Estimated by a model fitted to DFT

Task: estimate the estimated r2SCAN+rVV10 result for fcc Co(110) grown on V8N(110).
Answer: W_sep 5.06 J m⁻²

Q: What does estimated r2SCAN+rVV10 give for Zr5Te4(110) grown on K2MgH4(001) (remark: this method failed a lab check: work of separation)?
A: The W_sep is 0.61 J m⁻².

Task: estimate the estimated r2SCAN+rVV10 result for LiC(112) grown on NiF2(100).
Answer: W_sep 0.7 J m⁻²

Task: estimate the estimated r2SCAN+rVV10 result for the interface between RuAl(110) and Ta-ended Ta2B(001) (remark: this method has passed no lab check, and failed one on pairs that react).
Answer: W_sep 4.97 J m⁻²